Estimated by a model fitted to DFT

Q: What does ML-predicted r2SCAN give for diffusing Ca interstitials in charge state +2 in SiC (space group P63mc) (4H)?
A: The activation energy for migration is 2.42 eV.